{"compound": "DyAlO3", "space_group": "R-3c", "method": "ML-r²SCAN shifted to the HSE06 gap", "refractive index at 589 nm (across c)": 2.0}